According to ML-r²SCAN+rVV10 with HSE06 band edges, Si_Al in Sr₂AlGeP (space group P2₁/m, No. 11) (remark: further charges may be stable) has a donor level (+/0) above Ev of 0.59 eV.
At the ML-r2SCAN meta-GGA level, a VSb₂/Ga₂AsP(001) Schottky contact shows an interfacial energy of 0.85 J m-2.
At the ML-r²SCAN+rVV10 level, Ga₄Bi(103) (space group Imma, No. 74) shows a γ_surf of 0.50 J m-2.
According to ML-r2SCAN meta-GGA, Sr₂CaZn₄Ir₃ (space group P4̄m2, No. 115) has a predicted Eg of 0.00 eV.
According to ML-r2SCAN meta-GGA, Hf₄CaN₂(110) (space group Cmcm, No. 63) has a work function Φ of 3.14 eV.
At the ML-r²SCAN+rVV10 level, ML GeS/Pt(111) shows an unrelaxed separation energy per unit area of 2.30 J m-2.
According to ML-r2SCAN meta-GGA, LaGaO₃(101) (space group Pnma, No. 62) has an ionisation energy of 5.89 eV.
According to ML-r2SCAN meta-GGA, a ScAg/CdS(0001̄) Schottky contact has an interfacial energy of -1.96 J m-2.
According to ML-r²SCAN with HSE06's shift, amorphous Ga25In13Te62 (remark: a learned potential made the glass; this method failed a lab check) has a predicted Tauc gap of 0.90 eV.
At the ML-r2SCAN meta-GGA level, Yb₂AlCu₃ (space group Pnma, No. 62) shows a plasma frequency of 2.81 eV.
According to ML-r²SCAN+rVV10 with HSE06 band edges, Ho_Mg in Mg₂TeSe (space group Cm, No. 8) (remark: further charges may be stable; 4f levels left out) has a donor level (+/0) above Ev of 2.67 eV.
At the ML-r²SCAN+rVV10 with HSE06 band edges level, Cu3Au(111) on Y2SiO5(001) (X2 oxyorthosilicate structure) shows an electron injection barrier of 3.54 eV.
According to ML-r2SCAN meta-GGA, Co with O in solid solution (500 K) has a Gibbs free energy of grain boundary segregation of -1.05 eV.
According to ML-r²SCAN+rVV10, Co₂FeAl(110) on top of PtGe₂(010), coincidence cell 4 (remark: this method failed a lab check) has an ideal work of separation of 2.83 J m-2.
At the ML-r²SCAN+rVV10 level, amorphous Hf84Si16 oxynitride with 50% N (remark: a learned potential made the glass) shows a ΔE_form of -2.57 eV/atom.
According to ML-r2SCAN meta-GGA, a single Nb ↔ La site swap in La₃NbO₇ (space group C222₁, No. 20) (charge: 0) has a defect formation energy E_form of a closely spaced antisite pair of 2.45 eV.
At the ML-r²SCAN+rVV10 level, β-Co(110) on top of Pr₂O₂Se(0001) (remark: this method failed a lab check) shows an ideal work of separation of 1.70 J m-2.
According to ML-r²SCAN+U, Cu₂PuO₄ (space group I4₁/a, No. 88) has a predicted Eg of 0.84 eV.
According to ML-r2SCAN meta-GGA, SrZn₂ (space group P6/mmm, No. 191) has a ΔHf of -0.24 eV/atom.
At the ML-HSE06 hybrid DFT level, C₂₀H₃₄N₄O₁₈Sn₂ (space group P1̄, No. 2) shows a predicted Eg of 4.35 eV.
According to ML-HSE06 + SOC, the interface of In₀.₁₂₅Ga₀.₈₇₅As₀.₂₅P₀.₇₅ with AlP, coherently strained to (001)-oriented Al₀.₃₇₅Ga₀.₆₂₅P (remark: this method failed a lab check) has a VBM of In₀.₁₂₅Ga₀.₈₇₅As₀.₂₅P₀.₇₅ relative to AlP of 0.89 eV.
At the ML-r²SCAN+rVV10 with HSE06 band edges level, a Mg₃Sb₂(0001)/GaP(110) junction shows a VBM of Mg₃Sb₂ relative to GaP of 0.66 eV.
According to ML-r²SCAN+U, neutral v_O in Na₆BaGe₂Ti₆O₂₀ (space group R3̄, No. 148) (O-rich regime) has an energy of formation of 4.56 eV.
At the ML-r²SCAN with hybrid band edges level, Mg₂Nb₂O₇/GaN (remark: a learned potential made the glass; this method failed a lab check) shows a CBO (barrier for electrons) of 1.11 eV.
According to ML-r2SCAN meta-GGA, V₆GaAl₅(015) (space group Immm, No. 71) has a γ_surf of 1.99 J m-2.
At the ML-r²SCAN with HSE06 band edges level, a Ta₂Ni/AlN(0001̄) Schottky contact (remark: this method failed a lab check) shows an electron injection barrier of 2.34 eV.
At the ML-r2SCAN meta-GGA level, Sc₆WO₁₂ (space group R3̄, No. 148) shows an electronic contribution to the dielectric constant from r2SCAN of 4.76.
According to ML-r²SCAN+rVV10, YBiF₆ (space group C2, No. 5) has an electron effective mass m* of 1.74 m_e.
At the ML model of the study of a defect (r²SCAN, against HSE06's band edges, with one trapped carrier's self-interaction removed) level, Pd_Al in AlN (space group P6₃mc, No. 186) (remark: further charges may be stable) shows a defect formation energy E_f (EF at midgap, most favorable chemical potentials) of 5.83 eV.
At the ML-r2SCAN meta-GGA level, a single W ↔ Mn site swap in Mn₂GaFe₂CoW₂ (space group R3m, No. 160) (charge: 0) shows a defect formation energy E_form of a closely spaced antisite pair of -0.11 eV.
At the ML-r²SCAN+rVV10 level, Pb₂(PF₄)F₃ (space group R3̄m, No. 166) shows a predicted Eg of 4.78 eV.
According to ML-r2SCAN meta-GGA, CaRhAg (space group Imma, No. 74) has a B0 of 97 GPa.